| Formula | Space group | Functional | Lowest volume plasmon energy E_p [eV] |
|---|---|---|---|
| Ag2CrZr2Mg2Hf | P4mm | ML-DFT-r2SCAN | 13.0 |
| PtTiZrSb | P-3m1 | ML-DFT-r2SCAN | 16.4 |
| BaZnPd | P-3m1 | ML-DFT-r2SCAN | 6.4 |
| AlZn3V12 | Pmmm | ML-DFT-r2SCAN | 17.8 |
| Ni3PdAl4 | P4/mmm | ML-DFT-r2SCAN | 18.4 |
| Sc6Se5 | P4mm | ML-DFT-r2SCAN | 16.9 |
| Au4MgSc | C2/m | ML-DFT-r2SCAN | 10.6 |
| Ga2Pt2Ca | I4/mmm | ML-DFT-r2SCAN | 13.0 |
| Rh6PtAg12Cu4Zr15 | P4mm | ML-DFT-r2SCAN | 12.2 |
| AuSn2Fe8Mn3Zr2 | C2/m | ML-DFT-r2SCAN | 16.0 |
| Ir2ZrMg3 | Amm2 | ML-DFT-r2SCAN | 13.7 |
| AuCuErGe2 | I-4m2 | ML-DFT-r2SCAN | 15.5 |
| Mg3Al4Ir13Pt2 | P4/mmm | ML-DFT-r2SCAN | 20.9 |
| Hf7Th4MnSbRu | F-43m | ML-DFT-r2SCAN | 15.6 |
| YRh2Ta2 | P4/nmm | ML-DFT-r2SCAN | 14.3 |
| Ga2FeTa3Zr3 | P-62m | ML-DFT-r2SCAN | 18.4 |